Estimated by a model fitted to DFT

| formula | symmetry | system | functional | result |
|---|---|---|---|---|
| Si | - | (Ti_Si + N_i) complex | ML-hybrid DFT (HSE06) | complex binding energy for (Ti_Si-N_i)• from Ti_Si× + N_i• (isolated defects minus complex) 0.74 eV |
| GaSb | - | P_i migration, 1+ charge state | estimated hybrid DFT (HSE06) | migration barrier 0.54 eV |
| alpha-quartz SiO2 | #154 | (Ge_Si + K_Si) complex | surrogate hybrid DFT (HSE06) | complex binding energy for (Ge_Si-K_Si)′ from Ge_Si× + K_Si′ (isolated defects minus complex) 0.54 eV |
| 3C-SiC | - | vacancy-assisted diffusion of substitutional Y on Si sites, 2- charge state | ML-predicted hybrid DFT (HSE06) | migration barrier 4.15 eV |
| tetragonal SrTiO3 | - | As_i migration, 1- charge state | ML-predicted DFT (r2SCAN) | migration barrier 1.06 eV |
| tetragonal HfSiO4 | #141 | (Ga_Si + In_Hf) complex | ML-estimated hybrid DFT (HSE06) | complex binding energy for (Ga_Si-In_Hf)× from Ga_Si× + In_Hf× (isolated defects minus complex) 0.54 eV |
| o-HfO2 | #29 | (Br_O + N_O) complex | ML-estimated hybrid DFT (HSE06) | complex binding energy for (Br_O-N_O)•••• from Br_O• + N_O••• (isolated defects minus complex) 0.12 eV |
| ZnO | - | (Mn_Zn + Y_Zn) complex | ML-estimated hybrid DFT (HSE06) | complex binding energy for Fermi energy at the valence band edge (isolated defects minus complex) -0.51 eV |